Estimates, from a fitted model

# ML-estimated high-frequency dielectric constant; ML-estimated highest zone-centre phonon frequency [meV]; ML-estimated melting point [K]
Ni(SbS₂)₂: 10, 43.9, 906
barium indium nitride Ba₃In₂N₄: 6.6, 66.5, 1374
vanadium copper sulfide V₂Cu₅S₁₀: 7.5, 59.3, 1008
Lu2MnWO7: 4.5, 101, 1946
Sm₃NiGaSe₀.₀₇S₆.₉₃: 6.4, 51.0, 1621
calcium magnesium arsenide Ca₂MgAs₂: 7.2, 36.3, 1597
Al₄SiO₈: 2.7, 127, 2072
zinc cobalt sulfide Zn₀.₆Co₀.₄S: 6.1, 44.8, 1487
K₀.₉₉Li₀.₀₁AsO₃ [Pm3̄m]: 2.8, 106, 1069
tantalum mercury oxide Ta₄HgO₁₁: 4.9, 113, 1738
Ho₂S₅Si: 6.4, 68.5, 1628
La₂OSe₂: 6.3, 47.2, 1863
Al₀.₄₁In₀.₀₃Ga₀.₅₆N₀.₉₈P₀.₀₂ [P6₃mc]: 4.7, 96.1, 2137
BeFeF4: 1.9, 101, 1086
cobalt(III) oxide (Co₂O₃): 8, 83.6, 1777
CaGeP2: 9, 50.4, 1313
cerium iron silicide CeFe₄Si₁₂: 24, 60.4, 1590
Rb0.85Cs0.15F: 2.0, 22.9, 1000
Cu2Mo3O8: 11, 93.8, 1439
K₂Al₄C₃Br₂₆: 3.1, 104, 342
lithium silver phosphide Li₂AgP: 11, 49.1, 1120
rubidium indium oxide RbInO₂: 3.7, 61.1, 1717
SrSm₂CdTeO₇: 4.1, 83.9, 1676
I₂O₇: 3.9, 113, 465